Crystal; Functional; Remark; Schottky barrier to the conduction band [eV]
TiAlN2(001) [rock salt (100)]/SrBi2Ta2O9(100) contact; ML-r2SCAN+rVV10 with HSE06 band edges; this method failed a lab check; 0.7
NbRu(101)/Ga3PO7(11-20) contact, coincidence cell 2; ML-r2SCAN+rVV10 with HSE06 band edges; this method failed a lab check; 1.1
TaB2(10-11)/LiNbO3(11-20) contact; ML-r2SCAN+rVV10 with HSE06 band edges; this method failed a lab check; 0.8
P63/mmc Ti2AlC(0001) on Pm-3m TlBr(110); ML-r2SCAN+rVV10 with HSE06 band edges; this method failed a lab check; 0.1
Ag(111)/B4N(010) (Cm) contact; ML-r2SCAN+rVV10 with HSE06 band edges; this method failed a lab check; 2.2
TaN(11-20) (P-6m2)/BaHCl(001) contact; ML-r2SCAN+rVV10 with HSE06 band edges; this method failed a lab check; 1.3
Cmcm ZrSi2(010) on Pnma GdAlO3(100), fit 2; ML-r2SCAN+rVV10 with HSE06 band edges; "this method failed a lab check; 4f levels left out"; 2.3
Ag(111)/LaCrO3(001) contact; ML-r2SCAN+rVV10 with HSE06 band edges; this method failed a lab check; 2.0
Ti3AlN(110)/Pb2ZrTiO6(110) [perovskite (100)] contact; ML-r2SCAN+rVV10 with HSE06 band edges; this method failed a lab check; 0.5
Rh2P(111)/Sr4As2O(001) contact; ML-r2SCAN+rVV10 with HSE06 band edges; this method failed a lab check; 0.7
Hf2Si(101)/AlF3(10-11) contact, coincidence cell 2; ML-r2SCAN+rVV10 with HSE06 band edges; this method failed a lab check; 2.8
ScSe(100)/CdGeAs2(101) contact; ML-r2SCAN+rVV10 with HSE06 band edges; this method failed a lab check; 0.1
P-6m2 WC(10-11) on P63/m Si3N4(10-10), fit 2; ML-r2SCAN+rVV10 with HSE06 band edges; this method failed a lab check; 3.4
Au(100)/ZrSe3(001) contact, coincidence cell 2; ML-r2SCAN+rVV10 with HSE06 band edges; this method failed a lab check; 0.2
Pd3Sn(100)/HgCdO2(11-1) contact, coincidence cell 2; ML-r2SCAN+rVV10 with HSE06 band edges; this method failed a lab check; 0.2
YCu5(10-10)/KAgO(110) contact; ML-r2SCAN+rVV10 with HSE06 band edges; this method failed a lab check; 0.4
R-3m PdCoO2(01-12) on Pca21 HfO2(110); ML-r2SCAN+rVV10 with HSE06 band edges; this method failed a lab check; 3.2
TmAu(100)/TbN(100) contact; ML-r2SCAN+rVV10 with HSE06 band edges; "this method failed a lab check; 4f levels left out"; -0.3
Ti8C5(0001)/Th3N4(0001) contact; ML-r2SCAN+rVV10 with HSE06 band edges; this method failed a lab check; 0.4
Fm-3m Co2MnSi(110) on P21/c GeS2(001); ML-r2SCAN+rVV10 with HSE06 band edges; this method failed a lab check; 1.5
Pnma NiGe(101) on P-31m BaSb2O6(11-20); ML-r2SCAN+rVV10 with HSE06 band edges; this method failed a lab check; 1.3
C2/m Pt3Si(110) on P4/mmm TlAlF4(001); ML-r2SCAN+rVV10 with HSE06 band edges; this method failed a lab check; 2.7
Imm2 Cu2GeTe3(010) on Pnma YScO3(100); ML-r2SCAN+rVV10 with HSE06 band edges; this method failed a lab check; 3.2
Fm-3m Pt(111) on Fm-3m BaO(100); ML-r2SCAN+rVV10 with HSE06 band edges; this method failed a lab check; 1.6
Sc3InN(110)/BaBiO3(111) contact; ML-r2SCAN+rVV10 with HSE06 band edges; this method failed a lab check; -0.4
TaB(010)/HgH2(100) (P42/mnm) contact; ML-r2SCAN+rVV10 with HSE06 band edges; this method failed a lab check; 0.2
Nb3B4(001)/InGaN2(100) [wurtzite (11-20)] contact; ML-r2SCAN+rVV10 with HSE06 band edges; this method failed a lab check; -0.2
YPd3(111)/NaAlSe2(101) (I-42d) contact; ML-r2SCAN+rVV10 with HSE06 band edges; this method failed a lab check; 1.4
ScSb(100)/RbLaS2(10-14) contact; ML-r2SCAN+rVV10 with HSE06 band edges; this method failed a lab check; 1.1
LaMg(100)/ZnO(10-10) contact; ML-r2SCAN+rVV10 with HSE06 band edges; this method failed a lab check; -0.2
Fm-3m Ir(110) on Pnma SrHfO3(001); ML-r2SCAN+rVV10 with HSE06 band edges; this method failed a lab check; 2.7
ZrPtGe(100)/TiO2(112) (I41/amd) contact; ML-r2SCAN+rVV10 with HSE06 band edges; this method failed a lab check; 0.1